RbSrCl₃ (P4/ncc) by ML-r²SCAN and r²SCAN+rVV10 => εs 6.7
ErY2CuO6 (P-1), Fe on Er's site, in the growth that favours it most by ML-r²SCAN with HSE06 band edges (remark: further charges may be stable) => formation energy (EF = Eg/2) 1.58 eV
a-Mo-B-Co (30 at.% B and 10 at.% Co, balance Mo) by ML-DFT-r2SCAN (remark: a learned potential made the glass) => energy of formation ΔEf 0.01 eV/atom
orthorhombic antiperovskite Ba₃GeO, interstitial H atom (Hᵢ) by an ML model of the study of a defect (r²SCAN+rVV10, against HSE06's band edges) (remark: further charges may be stable) => defect formation energy at mid-gap under the most favorable growth conditions 0.58 eV
CoRh₉ (Cmcm), (010) surface by ML-RPBE => ΔE_S (RPBE) -2.03 eV
Sn₃Ge₃As₆O₂₅ (P1), temperature: 300 K by ML-DFT-r2SCAN => lattice thermal conductivity κl in the absence of isotopic disorder 2.20 W m-1 K-1
Mg₂ZnMoN₄ (I4̄2m) by ML-DFT-r2SCAN => valence-band hole effective mass 1.50 mₑ
CdTe(110) contacted by Tl by ML-DFT-r2SCAN => areal energy density of the interface 0.17 J/m2
SrMgSi₂ (I4₁/amd), (001) surface by ML-DFT-r2SCAN => E_vac − EF 3.45 eV
monolayer PdS₂ contacted by Pt(111) by ML-r²SCAN+rVV10 with HSE06 band edges (remark: this method failed a lab check) => n-type Schottky barrier height 0.79 eV
MgTi2N3 (P63/mcm) by ML-DFT (LDA) => bulk modulus B 260 GPa
LaSiBO5 (P31), Ga on Si's site, in the growth that favours it most by ML-r²SCAN with HSE06 band edges (remark: further charges may be stable) => formation energy (EF = Eg/2) -0.54 eV